Machine-learning estimates, not calculations

{"compound": "hexagonal Cd(10-10) on an orthorhombic GeSe(100) substrate", "method": "ML-estimated r2SCAN+rVV10", "remark": "this method failed a lab check: work of separation", "work per unit area to separate the interface into two free surfaces [J/m²]": 0.59}
{"compound": "R-3m Th3N4(01-15) on Fm-3m YN(100)", "method": "ML-estimated r2SCAN+rVV10", "work per unit area to separate the interface into two free surfaces [J/m²]": 0.76}
{"compound": "Pm-3m YbHg(110) on Pm-3m HoTl(110)", "method": "ML-estimated r2SCAN+rVV10", "work per unit area to separate the interface into two free surfaces [J/m²]": 2.03}
{"compound": "hexagonal Sc₅Ge₃(10-10) on an orthorhombic YSi(111) substrate", "method": "ML-estimated r2SCAN+rVV10", "work per unit area to separate the interface into two free surfaces [J/m²]": 2.41}
{"compound": "P4/mmm TaRu(101) on P63/mmc MoTe2(0001)", "method": "ML-estimated r2SCAN+rVV10", "remark": "this method failed a lab check: work of separation", "work per unit area to separate the interface into two free surfaces [J/m²]": 1.28}
{"compound": "Pbcn W2C(010) on Imm2 SrSi6N8(010)", "method": "ML-estimated r2SCAN+rVV10", "remark": "this method failed a lab check: work of separation", "work per unit area to separate the interface into two free surfaces [J/m²]": 2.98}
{"compound": "P63/mmc Re(10-10) on I-42d CdSnAs2(110)", "method": "ML-estimated r2SCAN+rVV10", "remark": "this method failed a lab check: work of separation", "work per unit area to separate the interface into two free surfaces [J/m²]": 2.67}
{"compound": "La(111)/GaN(11−20) (wurtzite type) interface", "method": "ML-estimated r2SCAN+rVV10", "remark": "this method failed its lab check", "reversible work per unit area to separate the interface into two free surfaces [J/m²]": 2.55}
{"compound": "cubic ThN(100) on an orthorhombic SrSn(010) substrate", "method": "ML-estimated r2SCAN+rVV10", "work per unit area to separate the interface into two free surfaces [J/m²]": 0.83}
{"compound": "3C-Ag(110) on a rhombohedral Y₆WO₁₂(11-20) substrate", "method": "ML-estimated r2SCAN+rVV10", "remark": "this method failed a lab check: work of separation", "work per unit area to separate the interface into two free surfaces [J/m²]": 0.82}
{"compound": "tetragonal Cu₂WS₄(001) on a K2NiF4-type Ba₂ZrS₄(001) substrate", "method": "ML-estimated r2SCAN+rVV10", "work per unit area to separate the interface into two free surfaces [J/m²]": 0.28}
{"compound": "cubic ScSe(100) on a cubic HfC(100) substrate", "method": "ML-estimated r2SCAN+rVV10", "work per unit area to separate the interface into two free surfaces [J/m²]": 1.02}
{"compound": "α-Ga(100) on an orthorhombic CuTe(001) substrate", "method": "ML-estimated r2SCAN+rVV10", "work per unit area to separate the interface into two free surfaces [J/m²]": 0.44}
{"compound": "Pm-3m YPd3(110) on P21/c Ba3As14(010)", "method": "ML-estimated r2SCAN+rVV10", "remark": "this method failed a lab check: work of separation", "work per unit area to separate the interface into two free surfaces [J/m²]": 1.82}
{"compound": "monoclinic Gd₃BiO₃(100) on a monoclinic TaON(111) substrate", "method": "ML-estimated r2SCAN+rVV10", "work per unit area to separate the interface into two free surfaces [J/m²]": 1.57}
{"compound": "rhombohedral PdCoO₂(01-12) on a tetragonal Sn(110) substrate", "method": "ML-estimated r2SCAN+rVV10", "work per unit area to separate the interface into two free surfaces [J/m²]": 1.56}